Approximate values: calculated results with some random noise added.

Note on an As_Ge-As_Ge pair in diamond-cubic germanium: E_bind for neutral defects (positive if bound) with approximate HSE06 is -0.41 eV.
According to approximate HSE06, the E_bind for neutral defects (positive if bound) for a Ta_W-V_Se pair in 2H-tungsten(IV) selenide (#194) equals -0.25 eV.
The approximate HSE06 functional places the (+1/0) defect level above the top of the valence band for Si on Al's site next to Ti on Al's site in alpha-Al2O3 (R-3c) at about 5.5 eV.
Within approximate HSE06, the (0/-1) defect level above the top of the valence band for Y on Hf's site next to Zr on Hf's site in HfO2 (Pca21) comes to 0.9 eV.
Going by approximate PBE0, the (-1/-2) defect level above the top of the valence band for an O_F-V_F pair in calcium difluoride (CaF2) (#225) should be about 9.4 eV.
Checked the approximate r2SCAN+rVV10 with HSE06 band edges valence-band offset (BiTeI minus BiTeBr) for 1L-BiTeBr/1L-BiTeI (remark: this method failed a lab check: barrier for holes) and got 0.8 eV.
Next is a Σ7 (111) twist grain boundary in Cu with vacancies at both its most open site and its most crowded site, where approximate LDA (VASP, on a learned potential's structure) puts the ΔE_seg per defect at about -0.69 eV.
In this work, the vacancy–solute binding energy (positive values indicate attraction) for vacancy-mediated Al diffusion on the Pt sublattice in fcc platinum (#225) at the approximate r2SCAN level is 0.0 eV.
Question: For Be in place of Ge or Si at the interface of Ge on Si(110) (1.59×10¹⁴ per cm²), what is the energy of segregation from the silicon interior to the interface in approximate HSE06? Answer: about -1.24 eV.
We consider interstitial N next to interstitial N in monoclinic HfO2 (P21/c), for which the approximate HSE06 metastable (+5/+4) defect level below the bottom of the conduction band is about 5.3 eV.
We consider N on O's site next to Sr on Hf's site in HfO2 (Pca21) (remark: the host may rearrange around N_O–Sr_Hf(+3)), for which the approximate HSE06 metastable (+4/+3) defect level above the top of the valence band is 0.45 eV.
Next is the junction between ZnS0.4375Se0.5625 and ZnSe on ZnSe(001), where approximate HSE06 + SOC puts the valence-band offset (ZnS0.4375Se0.5625 minus ZnSe) at about -0.4 eV.
We report the approximate r2SCAN vacancy–solute binding energy (positive values indicate attraction) for Pt migration by the vacancy mechanism in W (Im-3m, bcc, on W's site, paired with a vacancy of W) as 0.85 eV.
In the case of the interface of Al0.25Ga0.75As grown on (001) GaAs, the valence-band offset (Al0.25Ga0.75As minus GaAs) from approximate HSE06 is -0.1 eV.
The E_seg (bulk → site) obtained with approximate HSE06 + SOC for In for Si in plane 3 (site 1, with 2 Ge and 2 Si as neighbours) at a contact of amorphous Ti0.50(Si,Ge)0.50 on Si0.5Ge0.5, sample 9 is -0.7 eV.
